Estimates, from a fitted model

Columns: ML-estimated direct gap [eV]; ML-estimated incompressibility [GPa]; ML-estimated fundamental band gap [electron-volts]; ML-estimated energy of formation [eV/at.]; ML-estimated melting point [kelvin]
(CH3NH3)3Bi2Cl9, 3.9 14 2.97 -0.53 490
CaTaGa0.75Al0.25O5, 5.4 120 4.42 -3.05 1800
monoclinic CoGe3P3 (Cm, No. 8), 1.0 100 0.85 -0.25 1100
CuZrN2, 1.5 180 1.41 -0.94 1900
BiS0.65Te0.35I, 1.2 22 0.89 -0.35 810
W2CuSbO8, 1.7 90 1.76 -1.82 1200
PdBa2C2, 1.5 45 1.43 -0.31 1300
ZnAl0.5Ga1.5O4, 5.4 200 4.91 -2.42 2000
Hg3ZnRb3AsSe8, 1.8 23 1.71 -0.70 900
CaCsSbS4, 3.1 20 2.57 -1.16 1000
Ge2RuO6 (P42/mnm), 1.7 230 1.67 -1.67 1600
ZnAl0.75Ga1.25O4, 5.6 200 5.18 -2.53 2000
SbH56C24I9N4, 2.8 9 2.02 -0.13 420
Ge0.08Sn0.92S, 1.3 34 1.16 -0.49 980
CoGe3As3, 0.58 80 0.51 -0.16 910
Ag5SScSe3, 1.2 57 0.87 -0.58 1200
Al4GeC4, 2.9 170 2.25 -0.15 1800
Te2Cu3I2, 1.1 28 1.15 -0.22 840
AlSCl, 5.3 19 4.82 -1.59 870
BeTb3O5, 5.6 150 5.25 -3.67 2300
CuCrSrSe3, 1.2 53 0.96 -1.10 1300
MoSiSe4, 1.3 39 1.17 -0.60 1200
Mg6Sn3N8, 3.0 140 2.50 -0.65 1700
OsY4CeBr5, 0.9 35 0.63 -1.54 1400
Cu4NbSe4, 1.8 54 1.64 -0.48 1200
Ba8PtS22Zr6, 1.4 69 1.46 -1.99 1700
DyYCuO3 (Pnma), 3.2 120 2.84 -3.05 1900
BiAg2Cl5, 3.5 26 2.80 -0.83 630
AuInCl6, 2.8 14 2.26 -0.78 480
Ca4SrO5, 6.4 110 6.27 -3.24 2700
monoclinic GaK2P2S7 (P21/c, No. 14), 3.4 18 2.96 -0.89 830
Tl2Ag2O5, 0.70 90 1.31 -0.48 1100